{"compound": "Si1−xGex (x = 0.3125)/Si1−xGex (x = 0.1875) heterojunction, (110) orientation, at the in-plane lattice constant of Si", "method": "ML-HSE06 + spin-orbit coupling", "remark": "this method failed a lab check", "valence band offset (first layer relative to the second layer) [eV]": 0.14}
{"compound": "InxGa1−xAs (x = 0.875)/InxAl1−xAs (x = 0.75) heterojunction, (001) orientation, at the in-plane lattice constant of InAs", "method": "ML-HSE06 + spin-orbit coupling", "remark": "this method failed a lab check", "valence band offset (first layer relative to the second layer) [eV]": 0.09}
{"compound": "AlAs/GaP heterojunction, (001) orientation, at the in-plane lattice constant of GaAs", "method": "ML-HSE06 + spin-orbit coupling", "remark": "this method failed a lab check", "valence band offset (first layer relative to the second layer) [eV]": -0.29}
{"compound": "ZnO/AlxGa1−xN (x = 0.4375) heterojunction, (10−10) orientation, at the in-plane lattice constant of ZnO", "method": "ML-HSE06 + spin-orbit coupling", "remark": "this method failed a lab check", "valence band offset (first layer relative to the second layer) [eV]": 0.24}